Rough figures, taken from calculations and perturbed at random

We ran approximate HSE06 on lithium on the magnesium site next to a V_Mg vacancy in rock-salt MgO and found that its ε(-2/-3) measured down from the conduction band edge is 4.36 eV.
We ran approximate HSE06 on the La_Al-Zn_Al complex in α-Al2O3 (remark: the host may rearrange around La_Al–Zn_Al(+2)) and found that its fixed-charge binding energy (q = +2) is 0.65 eV.
We ran approximate HSE06 on the nearest-neighbour configuration of the Sn-on-Si substitution and C on the Si sublattice in α-quartz SiO2 and found that its binding energy for all-neutral constituents is 0.83 eV.
When In on the B site paired with a B vacancy [-3] in BAs (zinc-blende) is calculated with approximate r2SCAN (remark: The r2SCAN search in 216 sites also met a path whose top is at only about 3.4 eV), the long-range migration barrier (in all three dimensions) is 4.3 eV.
When a complex of one N atom in place of a host O atom and interstitial H at nearest-neighbour separation in polar orthorhombic HfO2 is calculated with approximate HSE06, the binding energy (positive if they attract) (between neutral defects) is 4.18 eV.
We ran approximate r2SCAN on interstitial Ru diffusion in GaN [P63mc] (wurtzite, charge +2) (remark: At the highest saddle the closed shell isn't the lowest electronic state; If the spin changes on the way, to 2 unpaired electrons, the barrier in r2SCAN could be as low as 2.25 eV; If the spin changes on the way, to 2 unpaired electrons, the barrier in HSE06 could be as low as 2.46 eV) and found that its diffusion barrier (within the (0 0 1) plane) is 3.01 eV.
We ran approximate r2SCAN on interstitial Mn with charge +2 in CdTe [F-43m] (zinc-blende, unpaired electrons: 5) (remark: The lowest form's or the saddle's largest moves, in the smaller cell and then in HSE06, add up to over 0.8 Å, so HSE06's value is less sure) and found that its migration enthalpy (in all three dimensions) is 0.77 eV.
When substitutional Zn on the Sn site with a single Zn atom replacing Sn as its nearest neighbour in rutile SnO2 [P42/mnm] is calculated with approximate HSE06 (remark: the host may rearrange around Zn_Sn–Zn_Sn(-1)), the binding energy for Zn_Sn(-1) + Zn_Sn(0) → Zn_Sn–Zn_Sn(-1) is 1.57 eV.
We ran approximate HSE06 on S interstitial, q = 0 in BN [F-43m] (zinc-blende) and found that its rate-limiting migration barrier (in all three dimensions) is 4.72 eV.
When Hf on La's site next to Sr on La's site in hexagonal La2O3 is calculated with approximate HSE06 (remark: a level of Hf_La(0) may be missing), the binding energy of the -1 complex is 0.29 eV.
When a P-on-Si substitution complexed with a vanadium-on-Si substitution in 4H-silicon carbide [P63mc] is calculated with approximate HSE, the pair binding energy (isolated defects minus complex) for neutral defects is 1.82 eV.
We ran approximate HSE06 on a nearest-neighbor pair of an O vacancy and a vacancy on the O site in bixbyite Y2O3 and found that its association energy for v_O(+2) + v_O(+2) → v_O–v_O(+4) is -1.32 eV.